Machine-learning estimates, not calculations

ML-HSE06 run on monoclinic HfO2, nearest-neighbor pair of tantalum in place of one hafnium atom and rhenium substituting for hafnium (remark: shallow levels aren't counted) finished: +3/+2 level, VBM-referenced = 2.35 eV
surrogate HSE06 run on 4H-SiC, Li interstitial with the Bi_Si substitutional defect as its nearest neighbour finished: binding energy in the neutral charge state = 1.88 eV